Machine-learning estimates, not calculations

Within estimated DFT-HSE06, the Sc_Zn–H_i complex in wurtzite OZn [P63mc, no. 186] (remark: shallow levels aren't counted) is found to have a transition level below conduction band (+2/0) of 0.03 eV.